Estimated by a model fitted to DFT

We ran surrogate r2SCAN+rVV10 on the cubic BaMoO3(100)/hexagonal Ti2InN(0001) interface and found that its work of separation is 3.77 J/m². We ran surrogate r2SCAN+rVV10 on P-3m1 NiTe2(0001) on P63/mcm Ti5Si3(10-10) and found that its work of separation is 2.46 J/m². We ran surrogate r2SCAN+rVV10 on the FeB-type ZrGe(001)/trigonal La2O3(01-11) interface (remark: this method failed a lab check: work of separation) and found that its work of separation is 1.68 J/m². When the fcc Pd(111)/fcc Ag(100) interface is calculated with surrogate r2SCAN+rVV10, the work of separation is 2.93 J/m².